Surrogate-model predictions

When the sulfur–niobium complex (S_O–Nb_Zr) in baddeleyite (ZrO2) is calculated with surrogate DFT-HSE06, the binding energy (positive if they attract) (Fermi level at the host's own trapped hole's level) is -0.82 eV.

When P on Si's site next to interstitial K in beta-Si3N4 [P63/m] is calculated with surrogate DFT-HSE06, the binding energy (positive if they attract) (P_Si(-3) + K_i(-1) → P_Si–K_i(-4)) is 1.18 eV.

When the indium–boron complex (In_Ga–B_Ga) in beta-Ga2O3 is calculated with ML-estimated DFT-HSE06, the binding energy (positive if they attract) (B_Ga(+1) + In_Ga(0) → B_Ga–In_Ga(+1)) is 0.16 eV.

We ran ML-DFT-HSE06 on the vacancy–lutetium complex (V_In–Lu_In) in InP and found that its binding energy (positive if they attract) (Fermi level at the valence band's top) is 0.39 eV.

We ran ML-predicted DFT-HSE06 on the tantalum–hafnium complex (Ta_Ga–Hf_Ga) in GaN and found that its binding energy (positive if they attract) (Fermi level at the conduction band's bottom) is 0.39 eV.

We ran ML-predicted DFT-HSE06 on the hydrogen–lanthanum complex (H_i–La_Zn) in ZnO and found that its binding energy (positive if they attract) (La_Zn(+1) + H_i(+1) → La_Zn–H_i(+2)) is -0.37 eV.

We ran surrogate DFT-HSE06 on the phosphorus–manganese complex (P_La–Mn_La) in rhombohedral LaAlO3 and found that its binding energy (positive if they attract) (between neutral defects) is 1.56 eV.

We ran estimated DFT-HSE06 on the zirconium–tungsten complex (Zr_Ga–W_Ga) in GaP and found that its binding energy (positive if they attract) (between neutral defects) is 0.64 eV.

We ran ML-DFT-HSE06 on the potassium–chlorine complex (K_i–Cl_i) in sphalerite (ZnS) and found that its binding energy (positive if they attract) (between neutral defects) is 3.06 eV.

When the fluorine–indium complex (F_i–In_Be) in wurtzite BeO is calculated with ML-predicted DFT-HSE06, the binding energy (positive if they attract) (In_Be(+1) + F_i(0) → In_Be–F_i(+1)) is 0.43 eV.

We ran estimated DFT-HSE06 on the sulfur–lithium complex (S_O–Li_Hf) in monoclinic HfO2 [No. 14] and found that its binding energy (positive if they attract) (Fermi level at the host's own trapped hole's level) is 3.89 eV.

We ran estimated DFT-HSE06 on the titanium–carbon complex (Ti_Zn–C_Zn) in ZnSe and found that its binding energy (positive if they attract) (C_Zn(+2) + Ti_Zn(+2) → C_Zn–Ti_Zn(+4)) is -1.05 eV.

When the carbon–arsenic complex (C_i–As_N) in AlN is calculated with ML-predicted DFT-HSE06, the binding energy (positive if they attract) (As_N(0) + C_i(+1) → As_N–C_i(+1)) is 0.9 eV.

We ran ML-estimated DFT-HSE06 on the phosphorus–lithium complex (P_O–Li_Zn) in monoclinic InGaZnO4 [No. 10] (long-range-ordered alloy) and found that its binding energy (positive if they attract) (Li_Zn(-1) + P_O(+1) → Li_Zn–P_O(0)) is 0.73 eV.

When the tellurium–silicon complex (Te_O–Si_O) in alpha-Al2O3 [No. 167] is calculated with ML-estimated DFT-HSE06, the binding energy (positive if they attract) (Si_O(+2) + Te_O(0) → Si_O–Te_O(+2)) is 2.37 eV.

When Ag on Ti's site next to O on Ti's site in anatase TiO2 [I41/amd] is calculated with ML-estimated DFT-HSE06, the binding energy (positive if they attract) (Ag_Ti(-1) + O_Ti(+2) → Ag_Ti–O_Ti(+1)) is 1.13 eV.

We ran surrogate DFT-HSE06 on As on B's site next to interstitial Co in cubic BAs [F-43m] and found that its binding energy (positive if they attract) (between neutral defects) is 0.62 eV.

We ran ML-estimated DFT-HSE06 on the nickel–phosphorus complex (Ni_i–P_C) in cubic C [No. 227] and found that its binding energy (positive if they attract) (P_C(+1) + Ni_i(-1) → P_C–Ni_i(0)) is 1.84 eV.

We ran surrogate DFT-HSE06 on the nitrogen–indium complex (N_i–In_Mg) in MgO and found that its binding energy (positive if they attract) (Fermi level at mid-gap) is 0.61 eV.

We ran surrogate DFT-HSE06 on the cobalt–aluminum complex (Co_i–Al_Hf) in monoclinic ordered Hf0.5Zr0.5O2 [No. 7] (long-range-ordered alloy) and found that its binding energy (positive if they attract) (Al_Hf(-1) + Co_i(+2) → Al_Hf–Co_i(+1)) is 1.2 eV.

We ran ML-predicted DFT-HSE06 on interstitial Cu next to interstitial N in α-quartz SiO2 [P3221] and found that its binding energy (positive if they attract) (Cu_i(+1) + N_i(+1) → Cu_i–N_i(+2)) is -0.49 eV.

We ran estimated DFT-HSE06 on the nitrogen–antimony complex (N_i–Sb_Si) in zinc blende Si0.5Ge0.5 [No. 216] (long-range-ordered alloy) and found that its binding energy (positive if they attract) (between neutral defects) is 1.06 eV.

When the tantalum–phosphorus complex (Ta_Si–P_Si) in 4H-SiC [No. 186] is calculated with ML-DFT-HSE06, the binding energy (positive if they attract) (P_Si(+1) + Ta_Si(+1) → P_Si–Ta_Si(+2)) is -0.42 eV.

We ran ML-DFT-HSE06 on Hf on W's site next to interstitial vanadium (V, which isn't a vacancy) in 2H-WS2 [P63/mmc] and found that its binding energy (positive if they attract) (between neutral defects) is 3.3 eV.